Machine-learning estimates, not calculations

At the ML-r²SCAN+rVV10 level, Al(111) on YF3(111) (β-YF3 structure) (remark: this method failed a lab check: a work of adhesion's change between two substrates) shows a work of separation of 0.5 J/m².

At the ML-r²SCAN+rVV10 level, body-centered tetragonal In(101)/rhombohedral NaLuS$_2$(10$\bar{1}$4) (remark: this method failed a lab check: work of separation) shows a work of separation of 0.5 J/m².

According to ML-r²SCAN+rVV10, trigonal IrGe$_4$(0001)/cubic GaN(100) (remark: this method failed a lab check: work of separation) has a work of separation of 3.2 J/m².

At the ML-r²SCAN+rVV10 level, hexagonal Cr$_2$AlC(0001)/hexagonal SrPd$_5$(0001) shows a work of separation of 5 J/m².

At the ML-r²SCAN+rVV10 level, fcc Pd(111)/cubic Li$_2$AgSb(110) (remark: this method failed a lab check: work of separation) shows a work of separation of 2.6 J/m².

At the ML-r²SCAN+rVV10 level, cubic YZn(100)/monoclinic InTaO$_4$(010) (remark: this method failed a lab check: work of separation) shows a work of separation of 3.2 J/m².

According to ML-r²SCAN+rVV10, P63/mmc V2GaC(0001) on Im-3m Ta(110) has a work of separation of 5.4 J/m².

According to ML-r²SCAN+rVV10, the delafossite-type PtCoO$_2$(11$\bar{2}$0)/Li(110) interface (remark: this method has passed no lab check, and failed one on pairs that react) has a work of separation of 2.8 J/m².

According to ML-r²SCAN+rVV10, P63/mmc Er(10-10) on P42/mnm TaO2(110) has a work of separation of 3.3 J/m².

At the ML-r²SCAN+rVV10 level, Pnma GeS(100) on Pnma Sn2S3(001) shows a work of separation of 0.3 J/m².

At the ML-r²SCAN+rVV10 level, tetragonal Zr$_3$Te(100)/tetragonal TiAl(101) shows a work of separation of 2.9 J/m².

According to ML-r²SCAN+rVV10, hexagonal Sc$_5$Ge$_3$(10$\bar{1}$0)/hexagonal PtSn(10$\bar{1}$0) has a work of separation of 2.5 J/m².

At the ML-r²SCAN+rVV10 level, Fm-3m Ac(111) on P6/mmm Li3N(10-10) (remark: this method failed a lab check: work of separation) shows a work of separation of 0.8 J/m².

According to ML-r²SCAN+rVV10, cubic MgPd(111)/cubic CoAl(100) has a work of separation of 3.7 J/m².

At the ML-r²SCAN+rVV10 level, tetragonal CoPt(100)/tetragonal Ta$_2$Si(211) shows a work of separation of 4.7 J/m².

At the ML-r²SCAN+rVV10 level, rock-salt InTe(110)/TiO$_2$(100) (P4$_2$/mnm) (remark: this method failed a lab check: work of separation) shows a work of separation of 0.5 J/m².

According to ML-r²SCAN+rVV10, β′-TaRu(101)/fluorite-type PtIn$_2$(111) has a work of separation of 2.6 J/m².

At the ML-r²SCAN+rVV10 level, the rutile-type OsO$_2$(101)/Mo(110) interface (remark: this method has passed no lab check, and failed one on pairs that react) shows a work of separation of 4.4 J/m².

According to ML-r²SCAN+rVV10, Pm-3m LaPd3(111) on Pmmn Ag3Sn(100) has a work of separation of 2.3 J/m².

At the ML-r²SCAN+rVV10 level, P6/mmm YCo5(11-21) on Pnma Cr3C2(001) shows a work of separation of 4.1 J/m².

According to ML-r²SCAN+rVV10, R-3m Bi(01-12) on C2/m Pt3Si(11-1) has a work of separation of 1.9 J/m².

At the ML-r²SCAN+rVV10 level, fcc Al(110)/cation-ordered rock-salt Li$_3$NbO$_4$(110) (remark: this method failed a lab check: work of separation) shows a work of separation of 1 J/m².

At the ML-r²SCAN+rVV10 level, P4/nmm TaMoN(001) on Pmn21 Cu2MgSiS4(010) (remark: this method failed a lab check: work of separation) shows a work of separation of 0.9 J/m².

At the ML-r²SCAN+rVV10 level, monoclinic Pt$_6$Si$_5$(001)/rhombohedral Bi(01$\bar{1}$2) shows a work of separation of 1.6 J/m².